Machine-learning estimates, not calculations

Q: What does surrogate HSE06 hybrid DFT give for La on Hf's site next to P on Hf's site in HfO2 (Pca21) (remark: shallow levels aren't counted)?
A: The transition level above valence band (-2/-4) is 5.21 eV.

Task: estimate the surrogate HSE06 hybrid DFT result for Sn on Ga's site next to interstitial O in zinc-blende GaAs (F-43m).
Answer: binding energy (positive if they attract) (Sn_Ga(+1) + O_i(0) → Sn_Ga–O_i(+1)) 0 eV

Q: What does surrogate HSE06 hybrid DFT give for the aluminum–magnesium complex (Al_Si–Mg_Si) in silicon?
A: The binding energy (positive if they attract) (Al_Si(-1) + Mg_Si(0) → Al_Si–Mg_Si(-1)) is 0.94 eV.

Q: What does surrogate HSE06 hybrid DFT give for the boron–niobium complex (B_Mo–Nb_Mo) in 2H-molybdenum disulfide (P63/mmc)?
A: The binding energy (positive if they attract) (B_Mo(-1) + Nb_Mo(-1) → B_Mo–Nb_Mo(-2)) is -0.34 eV.

Q: What does ML-predicted HSE06 hybrid DFT give for the nickel–chlorine complex (Ni_Ti–Cl_i) in anatase titanium dioxide?
A: The binding energy (positive if they attract) (between neutral defects) is 1.74 eV.

Q: What does surrogate HSE06 hybrid DFT give for the lithium–vacancy complex (Li_Hf–Vac_Zr) in HZO (Pc) (an ordered alloy)?
A: The binding energy (positive if they attract) (Li_Hf(0) + v_Zr(0) → Li_Hf–v_Zr(0)) is 1.41 eV.

Q: What does ML-HSE06 hybrid DFT give for Si on Al's site next to Sn on Al's site in θ-Al2O3 (C2/m)?
A: The binding energy (positive if they attract) (Fermi level at the valence band's top) is -0.48 eV.

Q: What does ML-HSE06 hybrid DFT give for S on O's site next to interstitial Cu in beta-Ga2O3 (C2/m) (remark: shallow levels aren't counted)?
A: The transition level above valence band (+4/+2) is 1 eV.